Estimated by a model fitted to DFT

Formula, Theory, Ideal work of separation [J/m^2]
YIr2(110) [Fd-3m] covered by Pt2B(0001) [P63/mmc], ML-estimated r2SCAN+rVV10, 3.7
Pnma PtGe(011) on R-3m MoB2(10-11), ML-estimated r2SCAN+rVV10, 3
AlInAs2(001) [P-4m2] [zincblende (100)] covered by LaYO3(100) [Pnma], ML-estimated r2SCAN+rVV10, 1
R3m InSe(0001) on Fm-3m LiI(111), ML-estimated r2SCAN+rVV10, 0.3